Estimates, from a fitted model

# ML-estimated melting point [K]
CrPt2 = 2018
YbSn5 = 792
Al2CuS4 = 1358
CsBa2I5 = 925
Rb3Bi11W3O27 = 1225
Si3Ir2 [P-4c2] = 1768
Sc57Ni13 = 1261
NiS1.15Se0.85 = 1096